Learned estimates of DFT results (not calculations):

ML-r²SCAN, quasi-harmonic to first order gives Ac<sub>6</sub>UIn<sub>2</sub>SnO<sub>17</sub> in R-3 a mean linear thermal expansion at 300 K by r2SCAN of 9 10⁻⁶/K.